Machine-learning estimates (not first-principles results).

Zr3Si2 contact to CdZnTe2 (001) / ML-r²SCAN with HSE06 band edges (remark: this method failed a lab check) / n-type Schottky barrier height 0.75 eV